Surrogate-model predictions

* Pm-3m HoTl(110) on P42/mnm MoO2(100): surrogate r2SCAN+rVV10 work of separation 2.41 J/m²
* YMg(100)/Ru(0001): surrogate r2SCAN+rVV10 work of separation 3.49 J/m²